Estimates for ideal, clean interfaces

compound; functional; remark; work of separation [J/m2]
Ti3B4 (001) (Immm)/SiC2N4 (110) (Pn-3m); ML-predicted r²SCAN+rVV10; this method failed a lab check: work of separation; 0.95
TmMg (110) (Pm-3m)/LuIr2 (110) (Fd-3m); ML-predicted r²SCAN+rVV10; -; 3.99
yttrium antimonide (100) (Fm-3m)/Co2MnAl (100) (Fm-3m); ML-predicted r²SCAN+rVV10; -; 2.25
ytterbium (111) (Fm-3m)/nickel titanate (0001) (R-3); ML-predicted r²SCAN+rVV10; this method failed a lab check: work of separation; 2.61
magnesium (0001) (P63/mmc)/zinc germanium arsenide (100) (I-42d); ML-predicted r²SCAN+rVV10; this method failed a lab check: work of separation; 1.08
diplatinum silicide (100) (I4/mmm)/barium titanate (100) (P4mm); ML-predicted r²SCAN+rVV10; this method failed a lab check: work of separation; 1.31
W(110) on TeO2(101) (paratellurite structure); ML-predicted r²SCAN+rVV10; this method failed a lab check: a work of adhesion's change between two substrates; 2.91
P63/mcm Hf5Al3N(10-11) on Pnma InSbS3(001); ML-predicted r²SCAN+rVV10; this method failed a lab check: work of separation; 2.59
NbRu (101) (P4/mmm)/CuPN2 (101) (I-42d); ML-predicted r²SCAN+rVV10; this method failed a lab check: work of separation; 3.49
lead (100) (Fm-3m)/titanium dioxide (100) (P42/mnm); ML-predicted r²SCAN+rVV10; this method failed a lab check: work of separation; 0.42
lead (110) (Fm-3m)/titanium trisulfide (10-1) (P21/m); ML-predicted r²SCAN+rVV10; this method failed a lab check: work of separation; 0.51
vanadium aluminum carbide (0001) (P63/mmc)/SrPd5 (0001) (P6/mmm); ML-predicted r²SCAN+rVV10; -; 4.81